Estimated by a model fitted to DFT

{"compound": "film of cubic Tl2PtCl6(111) on trigonal MgI2(0001)", "method": "ML-predicted r2SCAN+rVV10", "interface separation energy [J/m2]": 0.22}
{"compound": "film of orthorhombic RuSb2(101) on cubic PbTe(100)", "method": "ML-predicted r2SCAN+rVV10", "interface separation energy [J/m2]": 1.13}
{"compound": "film of cubic BaO(100) on tetragonal ZnGeP2(100)", "method": "ML-predicted r2SCAN+rVV10", "interface separation energy [J/m2]": 1.1}
{"compound": "film of trigonal Ta2C(0001) on orthorhombic PtF4(100)", "method": "ML-predicted r2SCAN+rVV10", "remark": "this method failed a lab check: work of separation", "interface separation energy [J/m2]": 6.69}